Estimated by a model fitted to DFT

Calculations on niobium at a hafnium site next to rhenium on the hafnium site in polar orthorhombic HfO2 with surrogate HSE06 (remark: shallow levels aren't counted) yield a position of the +4/+3 level above the VBM of 2.13 eV.

With estimated HSE06, we obtain for an extra Li atom between lattice sites paired with substitutional Sn on the Cu site at nearest-neighbour distance in Cu2O in Pn-3m (remark: shallow levels aren't counted) a thermodynamic charge transition level (+1/0) from the valence band of 1.11 eV.

Calculations on a nearest-neighbor pair of a Mn interstitial and P replacing a Zr atom in monoclinic ZrO2 with ML-estimated HSE06 (remark: shallow levels aren't counted) yield a position of the 0/-1 level above the VBM of 4.1 eV.

Calculations on Ti on Be's site next to interstitial H in wurtzite BeO with ML-estimated HSE06 (remark: shallow levels aren't counted) yield a +1/0 ionization level above the VBM of 4.95 eV.

Calculations on a complex of the Mn-on-Al substitution and Hf occupying one Al site at nearest-neighbour separation in theta-Al2O3 in C2/m with surrogate HSE06 (remark: shallow levels aren't counted) yield a (-1/-2) level measured from the valence band maximum of 6.24 eV.

Calculations on S at a site normally held by O and an interstitial C atom side by side in α-quartz SiO2 with ML-estimated HSE06 (remark: shallow levels aren't counted) yield an energy of the 0/-1 transition above the valence band top of 5.71 eV.

Calculations on a single Sn atom replacing Si next to substitutional Sr on the C site in 4H-SiC in P63mc with estimated HSE06 (remark: shallow levels aren't counted) yield a ε(+4/+2) − E_V of 0.27 eV.

With ML-estimated HSE06, we obtain for one Li atom in place of a host Ga atom immediately neighbouring P at a site normally held by O in β-Ga2O3 (remark: shallow levels aren't counted) a transition level above valence band (+1/-1) of 2.96 eV.

With ML-estimated HSE06, we obtain for a single Ga atom replacing Si in the first coordination shell of B at a site normally held by Si in silicon (remark: shallow levels aren't counted) a -1/-2 ionization level above the VBM of 0.44 eV.

Calculations on the nearest-neighbour configuration of the Ni_i defect and the Cr_i defect in fluorite CaF2 with ML-predicted HSE06 (remark: shallow levels aren't counted) yield a transition level above valence band (-1/-2) of 9.21 eV.

Calculations on interstitial O and the As-on-Hf substitution on neighbouring sites in Hf0.5Zr0.5O2 in hafnia's polar orthorhombic form, with Hf and Zr in alternate (001) planes with ML-HSE06 (remark: shallow levels aren't counted) yield a (-3/-5) level measured from the valence band maximum of 5.03 eV.

Calculations on the Sn_C substitutional defect adjacent to interstitial O in diamond with surrogate HSE06 (remark: shallow levels aren't counted) yield a +1/0 level relative to the VBM of 0.49 eV.